# A fitted model's guesses for materials that may not exist

[ML-r2SCAN+rVV10] Al0.71Te0.22Si0.07O1.65 glass (remark: a learned potential made the glass): mass density = 3.9 g cm⁻³
[ML-r2SCAN+rVV10] amorphous P54Ge14Se32 (remark: a learned potential made the glass): mass density = 3.5 g cm⁻³
[ML-r2SCAN+rVV10] Nb0.52Zr0.39Si0.09O2.26 glass (remark: a learned potential made the glass): mass density = 4.6 g cm⁻³
[ML-r2SCAN+rVV10] silicon aluminum oxynitride glass (Al/(Si+Al) = 0.46, N/(N+O) = 0.16) (remark: a learned potential made the glass): mass density = 2.7 g cm⁻³